ML estimates for possibly hypothetical materials (not first-principles results)

crystal  space group  method  C44 [GPa]
Ba3AgSn4  No. 71  ML-r²SCAN+rVV10  16
Nb2Cr3SbO12  No. 6  ML-r²SCAN+U  94
Bi8Po7  No. 164  ML-r²SCAN+rVV10  23
TiMoGa6  P-6m2  ML-r2SCAN meta-GGA  68
Hf2Co3Ni  No. 166  ML-r2SCAN meta-GGA  67
scheelite praseodymium orthovanadate  -  ML-r2SCAN meta-GGA  53
La4InAs2Se  No. 156  ML-r²SCAN+rVV10  40
Co4NiIr3  No. 12  ML-r2SCAN meta-GGA  140
Li6MnZn9Sb4S19  No. 146  ML-r2SCAN meta-GGA  24
Ti2Pd2In  No. 127  ML-r2SCAN meta-GGA  61
MoNi3As3  No. 62  ML-r²SCAN+rVV10  69
Ca4La3Ga4FeCu12  Immm  ML-r2SCAN meta-GGA  28